| Compound | Symmetry | System | Method | Result |
|---|---|---|---|---|
| monoclinic V₂Sc₂GeN₄ | C2/m | - | ML-r²SCAN | interband ε2 (2 eV) 14 |
| Ag3Rh | Pmmn | - | ML-r²SCAN | resistivity times mean free path along best axis 12 ×10⁻¹⁶ Ω m² |
| monoclinic Mn₄Yb₅O₁₄ | P2₁/c | - | ML-r²SCAN | spin polarisation of current 100 % |
| orthorhombic PbAg₂I₂F₂ | Cmce | - | ML-r2SCAN shifted to the HSE06 gap | refractive index at long wavelengths 2.2 |
| monoclinic NbTi₄Gd₇O₂₁ | C2 | - | ML-HSE06 | estimated least direct gap with spin-orbit coupling 4.7 eV |
| orthorhombic Ag₄Rh₃ | Immm | - | ML-r²SCAN | elastic constant (C13) 113 GPa |
| Fm3̄m Cu(111)/P6/mmm TaB₂(101̄1) stack | - | - | ML-r2SCAN+rVV10 | contact potential 0.4 eV |
| tetragonal Mn₃Ni₂Ge₈Ir₃ | I4/mmm | - | ML-r²SCAN | transverse sound speed 2.4 km/s |
| orthorhombic GeRuSe | Pmn2₁ | - | ML-r²SCAN | hole polaron binding 13 meV |
| InN | F-43m | (111) surface | ML-r²SCAN | estimated gap at face 0.0 eV |
| orthorhombic Sn₁₆ZnCu₁₂Ca₃O₄₈ | Fmm2 | - | ML-HSE06 | lead of parallel spins over the best other order -2 meV per magnetic atom |
| monoclinic Ru₂Ta₃ | C2/m | - | ML-r²SCAN | interband ε2 (1.5 eV) 33 |